Machine-learning estimates, not calculations

According to ML-estimated r2SCAN+rVV10, ZnS(110) [F-43m] on a SrSe(100) [Fm-3m] substrate has a work of separation of 0.34 J/m². At the ML-estimated r2SCAN+rVV10 level, TiO2(110) [P42/mnm] on a K2PdCl4(100) [P4/mmm] substrate shows a work of separation of 0.22 J/m². According to ML-estimated r2SCAN+rVV10, P21/c Pd7Se2(001) on Pnma Ba3GeO(010) (remark: this method failed a lab check: work of separation) has a work of separation of 1.81 J/m². According to ML-estimated r2SCAN+rVV10, As(0001) [R-3m] on a TaB2(0001) [P6/mmm] substrate has a work of separation of 2.21 J/m². At the ML-estimated r2SCAN+rVV10 level, NdMg2(110) [Fd-3m] on a RbBr(110) [Fm-3m] substrate (remark: this method failed a lab check: work of separation) shows a work of separation of 0.49 J/m². According to ML-estimated r2SCAN+rVV10, Fm-3m TiN(100) on Pnma SrCaSi(100) (remark: this method failed a lab check: work of separation) has a work of separation of 0.72 J/m². According to ML-estimated r2SCAN+rVV10, LaRh2(111) [Fd-3m] on a VTc(111) [Pm-3m] substrate has a work of separation of 3.6 J/m². According to ML-estimated r2SCAN+rVV10, Pt6Si5(001) [P21/m] on a NbO2(100) [I41/a] substrate (remark: this method failed a lab check: work of separation) has a work of separation of 1.61 J/m².